Rough figures, taken from calculations and perturbed at random

formula & space group & system & method & remark & result \\
\hline
wurtzite beryllia & No. 186 & V_O-V_O & approximate HSE06 & v_O–v_O(+4) may not be converged & complex binding energy (> 0 is attractive) for V_O^•• + V_O^•• → (V_O–V_O)^•••• -2.18 eV \\
baddeleyite (zirconium dioxide) & - & C_O-La_Zr & approximate HSE06 & - & complex binding energy (> 0 is attractive) for C_O′′ + La_Zr′ → (C_O–La_Zr)′′′ -0.56 eV \\
ZnSe & F-43m & Cu migration by the vacancy mechanism, zinc-blende, on Zn's site, paired with a vacancy of Zn, charge -3 & approximate r²SCAN & The guest and the vacancy have formal charges of one sign, so they may repel, and be kept together only by the definition & 3D migration barrier 1.7 eV \\
cubic Sc2O3 & Ia-3 & Al on Sc's site next to F on O's site & approximate HSE06 & - & complex binding energy (> 0 is attractive) for Fermi energy at the conduction band edge 0.09 eV \\
B1 magnesia & - & Sc_Mg-V_O & approximate HSE06 & - & (0/+1) thermodynamic transition level above the valence band edge 5.73 eV \\
rutile germania & No. 136 & vacancy-mediated Zr diffusion on the Ge sublattice, charge state -4 & approximate r²SCAN & - & migration barrier along [1 1 0] 3.65 eV \\
SiO2 & P3221 & H migration by the interstitial mechanism, α-quartz, charge -1 & approximate r²SCAN & - & migration barrier along [0 0 1] 0.46 eV \\
zinc-blende GaAs & F-43m & In on Ga's site next to interstitial H & approximate HSE06 & - & (−1/+1) thermodynamic transition level above the valence band edge 0.72 eV \\
monoclinic ordered Hf0.5Zr0.5O2 & No. 7 & V_Zr-H_i, an ordered alloy & approximate HSE06 & the host may rearrange around v_Zr–H_i(+2); a lower state of v_Zr–H_i(+2) may be missing; v_Zr(0) can rearrange into a lower defect; the host may rearrange around v_Zr(0); v_Zr can rearrange into a lower defect & complex binding energy (> 0 is attractive) for V_Zr^× + H_i^• + h⁺ → (V_Zr–H_i)^•• 1.33 eV \\
zinc-blende boron arsenide & - & Be_B-C_As & approximate HSE06 & - & (−2/−1) thermodynamic transition level above the valence band edge 0.7 eV \\
2H-tungsten diselenide & - & Mo_W-V_W & approximate HSE06 & - & complex binding energy (> 0 is attractive) for neutral pair from neutral constituents -0.21 eV \\
alpha-aluminum oxide & No. 167 & C_Al-N_O & approximate HSE06 & C_Al–N_O(-6) can rearrange into a lower defect; C_Al–N_O(-6) has rearranged away from the named sites; some electrons of C_Al–N_O(-6) may be the host's own; C_Al–N_O(-6) may not be converged; the host may rearrange around C_Al–N_O(-6); the host may rearrange around C_Al(-3) & complex binding energy (> 0 is attractive) for C_Al′′′ + N_O′ + 2 e⁻ → (C_Al–N_O)′′′′′′ 0.03 eV \\
tungstenite (tungsten disulphide) & No. 194 & Cl_S-V_W & approximate HSE06 & - & (−2/−1) thermodynamic transition level above the valence band edge 0.88 eV \\
anatase TiO2 & I41/amd & Mg on Ti's site next to interstitial H & approximate HSE06 & - & complex binding energy (> 0 is attractive) for Fermi energy at mid-gap 0.38 eV \\
2H-molybdenum disulphide & No. 194 & F_S-V_Mo & approximate HSE06 & - & complex binding energy (> 0 is attractive) for Fermi energy at the valence band edge 1.93 eV \\
w-aluminum nitride & - & B_Al-Hf_Al & approximate HSE06 & - & complex binding energy (> 0 is attractive) for Fermi energy at the valence band edge -0.36 eV \\